Estimates from a network trained on simulations for materials that may not exist (not calculations)

1. orthorhombic MgBaO₂ (Pnma), (101) facet, from the bulk band edges: ML-HSE06 ionization energy 4.26 eV
2. orthorhombic SnTiNa₂Cs₂O₆ (Cmc2₁), (210) facet, from the bulk band edges: ML-r²SCAN ionization energy 4.71 eV
3. triclinic IrCuP₂S₆ (P-1), (01-1) facet, from the bulk band edges: ML-HSE06 ionization energy 6.16 eV
4. monoclinic TaAlO₄ (P2/c), (101) facet, from the bulk band edges: ML-HSE06 ionization energy 8.08 eV
5. orthorhombic AlYBaO₄ (P2₁2₁2₁), (001) facet, from the bulk band edges: ML-r²SCAN ionization energy 4.84 eV
6. TaGaHg2O6 (C2/c), (110) surface, from the bulk band edges: ML-HSE06 ionization energy 7.57 eV
7. orthorhombic HfCs₂As₂ (Ibam), (010) facet, from the bulk band edges: ML-r²SCAN+rVV10 ionization energy 2.15 eV
8. hexagonal NiRaO₃ (P6₃/mmc), (11-20) facet, from the bulk band edges: ML-r²SCAN+U ionization energy 6.03 eV
9. orthorhombic GaNH₃F₃ (Aem2), (100) facet, from the bulk band edges: ML-r²SCAN+rVV10 ionization energy 9.03 eV
10. triclinic SrRh₂P₄O₁₄ (P-1), (2-11) facet, from the bulk band edges: ML-r²SCAN ionization energy 6.62 eV
11. orthorhombic In₅Ca₂P₅ (Pnma), (001) facet, from the bulk band edges: ML-HSE06 ionization energy 4.13 eV
12. Cu2FeGeSe4 (I-42m), (001) surface, from the bulk band edges: ML-HSE06 ionization energy 5.36 eV
13. Sr15Nb2Zn3O23 (Cmme), (100) surface, from the bulk band edges: ML-HSE06 ionization energy 4.37 eV
14. rhombohedral Hf₇Ba₂O₁₆ (R-3), (10-11) facet, from the bulk band edges: ML-r²SCAN ionization energy 6.16 eV
15. monoclinic Cs₄GeO₄ (P2₁/c), (100) facet, from the bulk band edges: ML-HSE06 ionization energy 3.45 eV
16. orthorhombic AlBiSr₂S₅ (Cmc2₁), (011) facet, from the bulk band edges: ML-r²SCAN+rVV10 ionization energy 5.73 eV
17. triclinic C₂₈H₄₆Ni (P-1), (1-11) facet, from the bulk band edges: ML-r²SCAN ionization energy 3.66 eV
18. Na2P2Pd3RuO11 (P4/mnc), (101) surface, from the bulk band edges: ML-HSE06 ionization energy 5.95 eV
19. hexagonal SrCoLa₃S₇ (P6₃), (10-10) facet, from the bulk band edges: ML-r²SCAN ionization energy 4.70 eV
20. triclinic GaSe₂ (P-1), (001) facet, from the bulk band edges: ML-HSE06 ionization energy 5.55 eV
21. tetragonal C₄H₇ON (I4₁/a), (213) facet, from the bulk band edges: ML-r²SCAN ionization energy 6.44 eV
22. orthorhombic BNbO₄ (Pnna), (100) facet, from the bulk band edges: ML-HSE06 ionization energy 9.14 eV
23. BaAgBiSe3 (Cmcm), (001) surface, from the bulk band edges: ML-HSE06 ionization energy 5.09 eV
24. rhombohedral WY₆O₁₂ (R-3), (11-20) facet, from the bulk band edges: ML-r²SCAN ionization energy 4.34 eV